| Crystal | Space group | Functional | Index of refraction along c at a wavelength of 589 nm |
|---|---|---|---|
| BaBiInO₄ | No. 62 | ML-r²SCAN+U shifted to the HSE06 gap | 2.3 |
| NiTiIr₂O₇ | No. 63 | ML-r²SCAN shifted to the HSE06 gap | 2.3 |
| Rb₂ScGe₄O₁₀F | No. 87 | ML-r²SCAN shifted to the HSE06 gap | 1.7 |
| BaGa₂O(AlO₃)₂ | No. 155 | ML-r²SCAN shifted to the HSE06 gap | 1.6 |
| Ba₂BeF₆ | No. 86 | ML-r²SCAN shifted to the HSE06 gap | 1.5 |
| tin monosulfide | No. 129 | ML-r²SCAN+rVV10 shifted to the HSE06 gap | 4.2 |
| Li4Al2Ti5Nb4O25 | Cmc21 | ML-r²SCAN shifted to the HSE06 gap | 2.1 |
| Ag2MnSnCl6 | R3 | ML-r²SCAN shifted to the HSE06 gap + spin-orbit coupling | 2.1 |
| Bi₂ZnZrO₆ | No. 99 | ML-r²SCAN shifted to the HSE06 gap | 2.3 |
| Ac3BiSc2S6 | Cmc21 | ML-r²SCAN+rVV10 shifted to the HSE06 gap | 3.3 |
| Tl₂NpS₄ | No. 139 | ML-r²SCAN+rVV10 shifted to the HSE06 gap | 3.3 |
| LiHgPaCl₆ | No. 163 | ML-r²SCAN+rVV10 shifted to the HSE06 gap | 2.0 |
| Ca₃Ga₆Se₄O₈ | No. 143 | ML-r²SCAN shifted to the HSE06 gap | 2.1 |
| Rb₃CuH₅ | No. 127 | ML-r²SCAN shifted to the HSE06 gap | 1.8 |
| C10H6CaAs4O4 | I41/amd | ML-r²SCAN+rVV10 shifted to the HSE06 gap | 2.0 |
| K₂Pb(SeO₃)₂ | No. 166 | ML-r²SCAN shifted to the HSE06 gap | 1.8 |
| K₂RbNpO₄ | No. 69 | ML-r²SCAN shifted to the HSE06 gap | 1.8 |
| LiBaBS₃ | No. 62 | ML-r²SCAN shifted to the HSE06 gap | 2.2 |
| ErAgAs₂Se₆ | No. 163 | ML-r²SCAN+rVV10 shifted to the HSE06 gap | 3.1 |
| K₃InAs₂S₈ | No. 164 | ML-r²SCAN shifted to the HSE06 gap | 2.3 |
| Zn₁₄CoMnO₁₆ | No. 47 | ML-r²SCAN+U shifted to the HSE06 gap | 2.2 |
| InGa(BO3)2 | R-3 | ML-r²SCAN shifted to the HSE06 gap | 1.8 |
| CdS₂ | No. 160 | ML-r²SCAN+rVV10 shifted to the HSE06 gap | 2.7 |
| Sr₅GePbSe₇ | No. 44 | ML-r²SCAN+rVV10 shifted to the HSE06 gap | 2.8 |